The numbers that follow are not calculations or measurements: all are machine-learned estimates of what the specified method would give. Some random noise has been added.

Result for the Co_i defect sitting between the amorphous La0.6Sc0.4O1.5 film and the SiGe(001) surface (remark: an idealized interface; a learned potential made the glass), ML-estimated r2SCAN level, dopant segregation energy (positive if the dopant prefers the semiconductor interior to every interface site): -1.00 eV.
Using ML-estimated r2SCAN, we find that the minimum segregation energy (interface minus semiconductor interior, at the most favourable site) for In on a host lattice site at the plane of contact between Zn and Si(111) (remark: an idealized interface) is -0.8 eV.
[ML-estimated r2SCAN] The solute segregation energy (energy with the dopant at its preferred interface site less that with it in the semiconductor) for C substituting for Ge sitting between the Rh film and the Ge(001) surface (remark: an idealized interface) is -0.3 eV.
If you need the segregation energy per atom (most stable interface position minus a position inside the semiconductor) for one Sc atom in an interstitial position sitting between the Zr5Pb3 (relaxed from COD 1522609) film and the Si(001) surface (remark: an idealized interface), ML-estimated r2SCAN gives -1.9 eV.
Density functional theory with ML-estimated r2SCAN puts the solute segregation energy (energy with the dopant at its preferred interface site less that with it in the semiconductor) for one F atom in an interstitial position where amorphous Al2O3 meets Si(001) (remark: an idealized interface; a learned potential made the glass) at -2.8 eV.
The ML-estimated r2SCAN prediction for the interfacial dopant segregation energy of interstitial Ti at the junction of Sb and Si(110) (remark: an idealized interface) is -0.19 eV.
With exchange and correlation described by ML-estimated r2SCAN, the interfacial segregation energy (energy at the preferred interface site, taking the semiconductor interior as zero) for the TaPt2 (relaxed from COD 1523693)/Si(001) heterointerface hosting Sc at an interstitial site (remark: an idealized interface) is -2.5 eV.
